Surrogate-model predictions

* SrMg (111)/InGa3N4 (010) [wurtzite (11-20)] interface: estimated r²SCAN+rVV10 (remark: this method failed a lab check: work of separation) work of separation per unit area 2.12 J m⁻²
* TiAl(101) on MoN(10−11) (δ-MoN structure): estimated r²SCAN+rVV10 (remark: this method has passed no lab check, and failed one on pairs that react) interface separation energy 3.92 J m⁻²
* AlInN2 (100) [wurtzite (11-20)]/perovskite CaSnO3 (010) interface: estimated r²SCAN+rVV10 work of separation per unit area 3.14 J m⁻²
* P-421m BaSe3(100) on Fm-3m BaTe(100): estimated r²SCAN+rVV10 work of separation per unit area 0.35 J m⁻²
* AlInN2 (100) [wurtzite (11-20)]/CaZn2As2 (10-11) interface: estimated r²SCAN+rVV10 work of separation per unit area 1.39 J m⁻²
* I4/mmm TiAl3(112) on Pm-3m SrTl(110): estimated r²SCAN+rVV10 work of separation per unit area 1.65 J m⁻²
* HfIr3 (111)/LaRu2 (111) interface: estimated r²SCAN+rVV10 work of separation per unit area 3.98 J m⁻²
* Hf2Ge (211)/BaAu2P4 (001) interface: estimated r²SCAN+rVV10 (remark: this method failed a lab check: work of separation) work of separation per unit area 2.85 J m⁻²
* HfSi (210)/Rb2TeCl6 (100) interface: estimated r²SCAN+rVV10 (remark: this method failed a lab check: work of separation) work of separation per unit area 0.44 J m⁻²
* Pm-3m TmTl(111) on P6322 BaAl2O4(0001): estimated r²SCAN+rVV10 (remark: this method failed a lab check: work of separation) work of separation per unit area 2.57 J m⁻²
* YB2 (10-11)/Ca3BiN (110) interface: estimated r²SCAN+rVV10 (remark: this method failed a lab check: work of separation) work of separation per unit area 1.1 J m⁻²
* LaZn5 (0001)/TbHg (111) interface: estimated r²SCAN+rVV10 work of separation per unit area 2.53 J m⁻²
* I41md TaAs(001) on R-3c Al2O3(0001): estimated r²SCAN+rVV10 (remark: this method failed a lab check: work of separation) work of separation per unit area 1.52 J m⁻²
* NbAs2 (20-1)/Ti3AlN (100) interface: estimated r²SCAN+rVV10 work of separation per unit area 2.74 J m⁻²
* TiSi (210)/Tc (0001) interface: estimated r²SCAN+rVV10 work of separation per unit area 4.25 J m⁻²
* film of Ru (0001) on WB (112): estimated r²SCAN+rVV10 (remark: this method has passed no lab check, and failed one on pairs that react) interface separation energy 4.77 J m⁻²